Approximate values from a learned model:

Compound, Space group, Method, Remark, Estimated bandgap [eV]
LiLa2Se3, P-3m1, ML-HSE06, -, 0.00
Sr3Cr2Fe4S12, R-3, ML-HSE06, -, 1.86
Na2CoP2, Cmcm, ML-HSE06, -, 0.00
ErBr2Cl, C2/m, ML-HSE06, 4f levels left out, 5.16
FeMgBiO4, P21/m, ML-HSEsol, -, 3.24
Li4TiTeRuPt, P1, ML-HSE06, -, 0.77
SrAg2Te2, P-3m1, ML-HSE06, -, 1.70
RbLiUCl6, P-31c, ML-HSE06, -, 3.37